Formula; Space group; System; Functional; Remark; Result
A15 W(110)/HfS3(001) stack; -; -; ML-r2SCAN+rVV10; this method failed a lab check; work of separation 3.0 J m-2
1L ZrNCl in contact with TiS2; -; -; ML-r2SCAN+rVV10; -; work per unit area to rigidly separate the interface 0.2 J m-2
Ba4Zr3TeO12; Im-3m; Zr_Te center; ML-HSE06 hybrid DFT; further charges may be stable; (+1/0) defect level above the top of the valence band 0.3 eV
Al(111)/Ni2B(101) stack; -; -; ML-r2SCAN+rVV10; this method failed a lab check; work of separation 3.8 J m-2
GaN covered by a-Al0.8C0.2O1.16N0.29; -; -; ML-r2SCAN with hybrid band edges; "a learned potential made the glass; this method failed a lab check"; conduction-band offset ΔE_c (Al0.8C0.2O1.16N0.29 minus GaN) 2.7 eV
PtTl3; Pm-3m; -; ML-r2SCAN meta-GGA; -; resistivity ρ at 300 K 25 uOhm cm
Pd8Ag2Bi; C2/m; -; ML-r2SCAN meta-GGA; -; bulk modulus B 153 GPa
melt-quenched amorphous Te-S-Sb (40 at.% S and 4 at.% Sb, balance Te); -; -; ML-r2SCAN+D3; a learned potential made the glass; per-atom formation energy 0.1 eV per atom
Ga(010) on In2O3(0001) (corundum structure); -; -; ML-r2SCAN+rVV10 with HSE06 band edges; -; barrier height Φ_Bn -0.6 eV
Cu2CdGeSe2S2; Pmn21; N_Se center; ML-r2SCAN with HSE06 band edges; further charges may be stable; (0/−1) defect level above the top of the valence band 0.2 eV
Mg9MnSn9Ir9; P63/m; -; ML-r2SCAN meta-GGA; -; formation energy from the elements -0.4 eV per atom
LaLuO3/Ba0.5Sr0.5ZrO3 heterojunction, coherently strained to (001)-oriented PbSnO3; -; -; an ML model of a dielectric-dependent hybrid with spin–orbit coupling; this method failed a lab check; valence band offset E_v(LaLuO3) − E_v(Ba0.5Sr0.5ZrO3) 0.8 eV
Sn(100)/PbO(001) stack; -; -; ML-r2SCAN+rVV10; this method failed a lab check; work of separation 0.4 J m-2
Li2MgSnSe4; I-4; -; ML-r2SCAN meta-GGA; -; bulk modulus B 33 GPa
La2Y3Sc3Te12; P21/m; Sc_La center, optimal growth conditions for forming the defect; ML-r2SCAN+rVV10 with HSE06 band edges; further charges may be stable; formation energy ΔE_f with the Fermi level at the center of the bandgap 0.6 eV
bcc Nb; -; gold dissolved at low concentration; ML-r2SCAN meta-GGA; -; solution enthalpy referenced to the pure solute element -0.7 eV
OTc2Ga3; P-3m1; neutral V_O center, in the oxygen-rich limit; ML-r2SCAN meta-GGA; -; ΔE_f 3.0 eV
melt-quenched amorphous SiBaScON (21.2 at.% Si, 11 at.% Ba, 8.5 at.% Sc, 45.7 at.% O and 13.6 at.% N); -; -; an ML model of a learned potential; -; mass density 3.7 g/cm^3
(111)-oriented TlLa3O6 surface; Ia-3; -; ML-r2SCAN meta-GGA; -; ionization potential 5.3 eV
BeAu/ZnO(000-1) interface; -; -; ML-r2SCAN with HSE06 band edges; this method failed a lab check; barrier height Φ_Bn 0.3 eV
body-centered tetragonal In; -; scandium dissolved at low concentration; ML-r2SCAN meta-GGA; -; solution enthalpy referenced to the pure solute element -0.9 eV
amorphous SiO2/HfO2 interface with 10.9×10¹⁴ neodymium atoms per cm² added as an oxide layer; -; -; ML-r2SCAN meta-GGA; "a learned potential made the glass; this method failed a lab check; the HfO2 is largely crystalline"; ΔVt -0.57 V
I4/mcm W5Si3(110) on Cmcm La3TaO7(110); -; -; ML-r2SCAN+rVV10 with HSE06 band edges; this method failed a lab check; barrier height Φ_Bn 1.7 eV
CaMoO4; I41/a; -; ML-evGW0; -; estimated electronic band gap 6.0 eV